| formula | space group | method | remark | result |
|---|---|---|---|---|
| β-silicon nitride-structured Si3N4(10−10) covered by CuAu(101) | - | ML-r2SCAN+rVV10 | this method failed a lab check | work of separation 1.7 J/m2 |
| ThO2(110) covered by Ce(111) | - | ML-r2SCAN+rVV10 with HSE06 band edges | - | n-type barrier height 1.7 eV |
| K4Zn3F10 | Cmce | ML-r²SCAN | without LO-TO splitting | top zone-centre optical mode 510 cm⁻¹ |
| La2Cu6P5 | I4/mmm | ML-r²SCAN | - | direction-averaged coefficient of linear thermal expansion (CLTE) at 300 K 16 10⁻⁶/K |